Rough figures, taken from calculations and perturbed at random.

Property: unrelaxed work of separation; system: IrTc/alumina (remark: a learned potential made the glass); approximate DFT (r2SCAN) value: 1.66 J/m².
According to approximate DFT (r2SCAN), the unrelaxed work of separation for crystalline nickel/hafnium silicate, with 7 interfacial O atoms per nm² (remark: a learned potential made the glass) equals 1.19 J/m².
The approximate r²SCAN+rVV10 prediction for the unrelaxed work of separation of a zinc(0001) contact to monolayer molybdenum disulfide is 0.5 J/m².
The unrelaxed work of separation obtained with approximate r²SCAN+rVV10 for an aluminum(100) contact to monolayer palladium diselenide (remark: the sheet didn't stay whole) is about 3.60 J/m².
If approximate r²SCAN+rVV10 is used for a molybdenum disilicide (110) contact to monolayer tungsten diselenide, the resulting unrelaxed work of separation is 0.55 J/m².
